Estimates, from a fitted model

Columns: ML-estimated effective electron mass [m₀]; ML-estimated band gap [eV]
iodine trifluoride (IF3) is 3.25, 3.1
Na3B5H2O10 is 0.60, 5.9
Cd2HgI5 is 0.488, 2.7
Mn0.003Cd1.15In1.7Sn0.147O4 is 0.219, 3.1
SrAs2 is 0.358, 0.9
MgBi2Se4 is 0.175, 0.59
In0.6Ga1.4Te5 is 0.297, 1.0
Ga5AgSe8 is 0.159, 1.9
F3P is 2.15, 7.7
AlInSb2 is 0.070, 1.1
Cd0.1Hg0.9Te is 0.0293, 0.15
Pb(SO3)2 is 1.20, 4.8
Sb4Sr3Te9 is 0.155, 0.54
Cd1.15In1.7Sn0.135Ti0.015O4 is 0.223, 3.2
WS1.85N0.15 is 0.87, 1.5
Pb0.99Ca0.01Te is 0.054, 0.32
Sc2FeS2Cl4 is 9.9, 2.3